formula & functional & rigid work of separation [J/m²] \\
\hline
Ti(10$\bar{1}$1)/HfS$_{2}$ monolayer junction & ML-r²SCAN+rVV10 & 3.34 \\